Compound & Space group & Theory & Remark & Estimated band gap [eV] \\
\hline
RbLaTl4Br8 & R-3m & ML-DD-RSH-CAM with spin-orbit coupling & - & 5.12 \\
CoRh2Ga3 & P4/mmm & ML-HSE06 & - & 0.00 \\
CsSn$_{9}$W$_{4}$Se$_{26}$ & I4/mmm & ML-HSE06 & - & 0.00 \\
Li$_{5}$BiO$_{4}$ & Pbca & ML-HSE06 & - & 4.05 \\
Na$_{2}$Ni(NO$_{3}$)$_{4}$ & P-1 & ML-HSE06 & - & 4.94 \\
Ho(CN$_{2}$)Cl & P2$_{1}$/m & ML-G0W0 with spin-orbit coupling & 4f levels left out & 5.54 \\
BSbO$_{4}$ & Cmmm & ML-HSE06 & - & 3.17 \\
YbTh2AsMg4 & Amm2 & ML-HSE06 & - & 0.00 \\
Li$_{2}$Ca$_{4}$UN$_{4}$O$_{2}$ & C2/c & ML-HSE06 & - & 2.86 \\
K$_{2}$Hf$_{2}$IrNO$_{6}$ & Cm & ML-DD-r2SCANH with spin-orbit coupling & - & 2.90 \\
Li$_{3}$MnNb$_{20}$O$_{31}$N & P1 & ML-HSE06 & - & 0.83 \\
ZnAgHg2B5Se7 & P21 & ML-HSE06 & - & 1.79 \\
MgGa$_{2}$TeSe$_{3}$ & P1 & ML-HSE06 & - & 2.57 \\
C$_{17}$F$_{14}$CuN$_{5}$S & P-1 & ML-HSE06 & - & 2.62 \\
SrVO2(SeO3)F & Pbca & ML-HSE06 & - & 4.51 \\
Al2SiSeS4 & Imm2 & ML-HSE06 & - & 2.57 \\